Learned estimates of DFT results for real and hypothetical materials:

[ML-r2SCAN] Ni6Ag2N (space group Fm-3m): interband imaginary permittivity ε″ at 0.75 eV = 53
[ML-r2SCAN] AuScTa (space group P4/nmm, tetragonal): interband imaginary permittivity ε″ at 0.75 eV = 34.1